# Properties predicted by machine learning

ML-r2SCAN run on Ce2UTaN6 [P2_1/c] finished: elastic constant C33 = 329 GPa
ML-r2SCAN+U+rVV10 run on dirubidium tetrachlorochromate [I4/mmm] finished: elastic constant C33 = 39 GPa
ML-r2SCAN run on V9Fe3Ag8Au4 [R-3m] finished: elastic constant C33 = 186 GPa
ML-r2SCAN run on ZrRuAgP [P4/nmm] finished: elastic constant C33 = 189 GPa
ML-r2SCAN run on Ba3OSb8 [R3m] finished: elastic constant C33 = 50 GPa
ML-r2SCAN run on MgZn6AsPd7Au4 [R3m] finished: elastic constant C33 = 189 GPa
ML-r2SCAN run on BeTi5N6 [C2/m] finished: elastic constant C33 = 545 GPa
ML-r2SCAN+rVV10 run on Hf7Cd4Ag7Ge7Te24S [P21/c] finished: elastic constant C33 = 70 GPa